## CuAg3Si2Te6 (P-1), (10-1)-oriented surface
an ML model of the study of adsorption in HSE06 (starting from r²SCAN's structures) results
HSE06 adsorption energy of S: 0.21 eV

## In2Sn2Se7 (C2/m)
ML-r²SCAN results
electron effective mass: 0.200 m_0

## Cr2V2MnO5 (C2)
ML-r²SCAN+U and HSE06 results
ε_inf: 5.82

## Ti7Tb3B2 (P6_3/mmc)
ML-r²SCAN results
formation energy: -0.12 eV per atom

## Cr3LaO6 (C2/m)
ML-r²SCAN results
electron effective mass: 3.6 m_0

## Sb-doped Ni at 450 K
ML-r²SCAN results
segregation free energy at grain boundaries (ΔF_seg): -0.76 eV

## amorphous Te0.9Ta0.1O2.05
ML-r²SCAN+rVV10 results
remark: a learned potential made the glass
energy of formation: -1.30 eV per atom

## Pd (Fm-3m), dilute Ca solute
ML-r²SCAN results
solution energy referenced to the solute's elemental chemical potential: -1.88 eV

## amorphous As9Se62Si9Te20
ML-HSE06 results
remark: a learned potential made the glass
predicted electronic band gap ignoring tail states: 1.91 eV

## aluminum nitride (000-1)–Nb3Rh interface
ML-r²SCAN results
γ_int: 2.36 J/m²

## tetragonal tin dioxide (100) covered by cubic Ni3Ge(110)
ML-r²SCAN+rVV10 results
remark: this method failed a lab check
work of separation (WoS): 2.06 J/m²

## film of body-centered cubic sodium(100) on B3 magnesium sulfide (110)
ML-r²SCAN+rVV10 with HSE06 band edges results
remark: this method failed a lab check
n-SBH: 0.90 eV

## AgSc on amorphous Al2O3
ML-r²SCAN results
remark: a learned potential made the glass
unrelaxed W_sep: 3.10 J/m²

## holmium aluminum garnet (Al5Ho3O12)
ML-r²SCAN results
remark: without LO-TO splitting
highest Γ-point phonon frequency: 868 cm⁻¹

## Li8Pr7Ge10 (Cmmm)
ML-r²SCAN results
remark: 4f levels left out
predicted band gap Eg: 0.00 eV

## monolayer PdS2 on ZrSiTe
ML-r²SCAN+rVV10 with HSE06 band edges results
remark: this method failed a lab check
n-SBH: 0.93 eV